# Machine-learning estimates for materials that may not exist

ML-r2SCAN+rVV10 and HSE06 run on monoclinic RePo2Br10 (P2/c) finished: electronic polarizability = 60.2 Å³ per formula unit
ML-HSE06 run on Cd3MgTe4 (P-43m) finished: electronic polarizability = 42.4 Å³ per formula unit
ML-r2SCAN+U and HSE06 run on triclinic Cr3(S2N7)2 (P-1) finished: electronic polarizability = 36.5 Å³ per formula unit
ML-HSE06 run on Cs3VO(SnO3)(O2)2 (Cm) finished: electronic polarizability = 24.0 Å³ per formula unit
ML-HSE06 run on triclinic TaGaO4 (P-1) finished: electronic polarizability = 8.2 Å³ per formula unit
ML-HSE06 run on tetragonal Mg3HfTi2N6 (P4/mbm) finished: electronic polarizability = 20.8 Å³ per formula unit
ML-r2SCAN and HSE06 run on triclinic Ra4CaCu3P8O28 (P-1) finished: electronic polarizability = 50.1 Å³ per formula unit
ML-HSE06 run on ScNF6 (Fm-3m) finished: electronic polarizability = 6.8 Å³ per formula unit
ML-HSE06 run on orthorhombic Ba3BrHoRuO8 (Pmm2) finished: electronic polarizability = 30.4 Å³ per formula unit
ML-r2SCAN run on Ti4TaNbO13 (P2/m) finished: electronic polarizability = 32.4 Å³ per formula unit
ML-HSE06 run on Ba3MgMnTe5 (Pnma) finished: electronic polarizability = 52.6 Å³ per formula unit
ML-r2SCAN and r2SCAN+rVV10 run on rhombohedral Cs4CdCl6 (R-3c) finished: electronic polarizability = 32.6 Å³ per formula unit
ML-HSE06 run on triclinic TaRuO4 (P-1) finished: electronic polarizability = 10.7 Å³ per formula unit
ML-HSE06 run on monoclinic Be3MoO6 (C2/m) finished: electronic polarizability = 11.3 Å³ per formula unit
ML-r2SCAN and HSE06 run on AgOsF6 (R-3) finished: electronic polarizability = 10.3 Å³ per formula unit
ML-r2SCAN and r2SCAN+rVV10 run on monoclinic Tl2Ba3Cu2Sb2S10 (C2/m) finished: electronic polarizability = 76 Å³ per formula unit
ML-r2SCAN run on orthorhombic gallium antimonate (Pnc2) finished: electronic polarizability = 7.6 Å³ per formula unit
ML-r2SCAN run on rhombohedral K2Ca(SeO3)2 (R-3m) finished: electronic polarizability = 16.2 Å³ per formula unit
ML-HSE06 run on tetragonal BaCaCl4F16 (I-4) finished: electronic polarizability = 25.6 Å³ per formula unit
ML-r2SCAN+U and HSE06 run on tetragonal cesium perchlorate (P4/nmm) finished: electronic polarizability = 7.9 Å³ per formula unit
ML-HSE06 run on trigonal Hf3TaFeSi4O18 (P31m) finished: electronic polarizability = 34.3 Å³ per formula unit
ML-HSE06 run on cubic HgVBr6 (Fm-3m) finished: electronic polarizability = 35.0 Å³ per formula unit
ML-HSE06 run on La3ScTe6 (Pnnm) finished: electronic polarizability = 57.2 Å³ per formula unit
ML-HSE06 run on BeNbF7 (P21/m) finished: electronic polarizability = 7.6 Å³ per formula unit